A fitted model's guesses for materials that may not exist.

Q: What does ML-DFT-r2SCAN give for cesium plutonium oxide (Cs2PuO4) (space group I4/mmm)?
A: The hole mass is 7.8 m_e.